Machine-learning estimates

[ML-r2SCAN+rVV10] orthorhombic CaNb2O4(100)/rhombohedral PdCoO2(01-12) junction: minimum interfacial distance = 2.1 Å
[ML-r2SCAN+rVV10 shifted to the HSE06 gap] C15H9N in P1, No. 1: refractive index n (λ → ∞) = 2.0
[ML-DFT (r2SCAN)] BaP3 in C2/m, No. 12: E_coh = 3.9 eV atom⁻¹
[ML-DFT (r2SCAN)] Ba6Co(CN2)2N3 in P21212, No. 18: ⟨ωph⟩ = 344 cm-1
[ML-DFT (r2SCAN)] SrMg5Ni2Au2 in Cm, No. 8: K/μ = 2.4
[ML-r2SCAN with HSE06 band edges] B in Fd-3m, In on B's site, in the growth that favours it most (remark: further charges may be stable): defect formation energy of the -1 charge state for EF at the valence band edge = 7.6 eV
[ML-r2SCAN and r2SCAN+rVV10] RbPrSiSe4 in P21, No. 4: ε_ionic = 5
[ML-r2SCAN+rVV10] Ba25Mn2Ag3P17 in Fdd2, No. 43: shear-wave speed cs = 1.9 km/s